Compound	Space group	Case	Theory	Remark	Result
F-43m AlP(100) covered by Pa-3 SrN$_2$O$_6$(100)	-	-	ML-r2SCAN+rVV10 with HSE06 band edges	-	valence offset (film less substrate) -3.94 eV
Zn$_2$MgSe$_3$	Cmc2$_1$, #36	temperature: 300	ML-r²SCAN	-	mean lattice thermal conductivity with one isotope of each element at 300 K by the Boltzmann equation in r2SCAN 12.2 W/(m K)
Y$_4$Se$_2$S	R-3m, #166	-	ML-r2SCAN+rVV10	-	predicted band gap 0.00 eV
Cu$_2$ScYO$_5$	Pna2$_1$, #33	-	ML-r²SCAN	-	predicted band gap 1.18 eV
ZnCu$_2$SiSeS$_3$	Cm, #8	300 K	ML-r2SCAN+rVV10	-	isotopically pure lattice thermal conductivity 7.0 W/(m K)
Si-Ta-O-N glass (cation ratio Si:Ta = 80:20, N/(N+O) = 0.35)	-	-	ML-r2SCAN+rVV10	a learned potential made the glass	density 3.99 g/cm³
Sn$_4$Pd$_8$Hf$_7$Sb$_4$	I-4m2, #119	-	ML-r2SCAN and r2SCAN+rVV10	-	electronic permittivity 17.2
Ga–Te–Se glass (39 at.% Ga, 55 at.% Te and 6 at.% Se)	-	-	ML-r2SCAN with HSE06's shift	a learned potential made the glass; this method failed a lab check	predicted Tauc gap 1.02 eV
AgScYLiSe$_4$	P6$_3$, #173	$\mathrm{Si_{Y}}$	ML-r2SCAN+rVV10 with HSE06 band edges	further charges may be stable	transition level above valence band (0/-1) 1.04 eV
Fm-3m NaF(100) on top of P2/c InTaO$_4$(010)	-	-	ML-r2SCAN+rVV10	this method failed a lab check	work of separation 0.65 J/m²
zirconium aluminum silicon oxide glass (Al/(Zr+Al+Si) = 0.08, Si/(Zr+Al+Si) = 0.04)	-	-	ML-r2SCAN+rVV10	a learned potential made the glass	density 5.25 g/cm³
Bi$_2$Ba	C2/m, #12	-	ML-r2SCAN+rVV10	-	predicted band gap 0.00 eV
MgYSbO	R-3m, #166	$\mathrm{Va_{Y}}$	ML-HSE	further charges may be stable	transition level above valence band (0/-1) 0.00 eV
BiSn$_3$V$_{12}$(001) surface	Pmmm, #47	-	ML-r²SCAN	-	surface energy 1.78 J/m²
Hg$_x$Cd$_{1-x}$S (x = 0.375)/Hg$_{0.125}$Zn$_{0.25}$Cd$_{0.625}$S$_{0.875}$Te$_{0.125}$ heterojunction, coherently strained to (001)-oriented InP	-	-	ML-HSE06 + SOC	this method failed a lab check	hole barrier from the first layer into the second -0.23 eV
MgMnCl6	C2	-	ML-r2SCAN+U	-	energy of formation -1.43 eV per atom
TiTe$_2$–1L-MoSi$_2$N$_4$ interface	-	-	ML-r2SCAN+rVV10	-	unrelaxed work of separation 0.28 J/m²
Sn$_3$CrTi$_4$Zr$_7$	P222, #16	-	ML-r²SCAN	-	energy of formation -0.28 eV per atom
P63/mmc Er(10-10) on Aea2 Si2CN4(100)	-	-	ML-r2SCAN+rVV10 with HSE06 band edges	this method failed a lab check; 4f levels left out	electron barrier 2.34 eV
LaPd4Si2Al	R-3m	-	ML-r²SCAN	-	bulk modulus 130 GPa
AlCu$_3$Mg$_2$(10-11) surface	R-3m, #166	-	ML-r²SCAN	-	work function 3.60 eV
In0.25Ga0.75As0.25Sb0.75/ZnS0.25Te0.75 on GaAs(001)	-	-	ML-HSE06 + SOC	this method failed a lab check	electron barrier from the first layer into the second 0.46 eV
solid solution of antimony in copper at a temperature of 800 K	-	-	ML-r²SCAN	-	free energy of segregation to grain boundaries -0.71 eV
MoTi7As15Te	Pm	(101) surface	ML-RPBE	-	adsorption energy of O by RPBE -0.49 eV